# Estimates from a network trained on simulations for materials that may not exist (not first-principles results)

We ran ML-r2SCAN meta-GGA on Sc5HoAs6 in C2/m, #12 and found that its elastic modulus c66 is 59.6 GPa.